## ZrSiTe/single-layer GeSe contact
ML-r2SCAN+rVV10 with HSE06 band edges results
remark: this method failed a lab check
electron injection barrier: 1.57 eV

## ScAuIn (space group P-62c)
ML-DFT (r2SCAN) results
modulus of elasticity in shear: 47.7 GPa

## Mo2Ni3O9 (121) surface (space group P-1)
ML-DFT (r2SCAN) results
NH3 adsorption energy (r2SCAN): -1.35 eV

## CsInTe2 (space group R-3m), temperature: 300
ML-r2SCAN+rVV10 results
isotropic average of the lattice thermal conductivity tensor at room temperature without isotopic disorder (phonon Boltzmann equation, r2SCAN meta-GGA): 0.92 W/m-K

## TiCa2S4 (space group Pbam)
ML-DFT (r2SCAN) results
hole eff. mass: 0.73 m_e

## InCdLiF6 (space group P42nm)
ML-DFT (r2SCAN) results
CBM effective mass: 0.55 m_e

## NiMg14CaO16 (102) surface (space group Pmmm)
ML-r2SCAN+U+rVV10 results
ionisation energy: 4.61 eV

## NaScPt6Rh2B2 (space group P6/mmm), (10-11) surface
ML-DFT (r2SCAN) results
WF: 4.49 eV